Learned estimates of DFT results for materials that may not exist (not calculations).

At the ML-r²SCAN level, a neutral Se vacancy in CuGaSe2 [I-42d] (Se-rich) shows a formation energy of 2.83 eV.

According to ML-r2SCAN+rVV10, a neutral O vacancy in RhSbO [P213] (O-rich) has a formation energy of 3.47 eV.

According to ML-r²SCAN, a neutral O vacancy defect in NdKTe2O8 [C2/m] (O-rich) has a formation energy of 1.43 eV.

According to ML-r²SCAN, a neutral Te vacancy defect in Mo2Ho2Te3 [C2/m] (Te-rich) has a formation energy of 3.45 eV.

According to ML-r2SCAN+rVV10, a neutral O vacancy defect in MgGeWO6 [P-31c] (O-rich) has a formation energy of 4.66 eV.

At the ML-r2SCAN+rVV10 level, a neutral Te vacancy defect in Cd3Tl2Te4 [Ibam] (Te-rich) shows a formation energy of 2.01 eV.

At the ML-r2SCAN+rVV10 level, a neutral Nb vacancy defect in Nb3S5 [P1] (Nb-rich) shows a formation energy of 3.76 eV.

At the ML-r²SCAN level, a neutral Ti vacancy defect in Ti7HfCd8O24 [I4mm] (Ti-rich) shows a formation energy of 14.00 eV.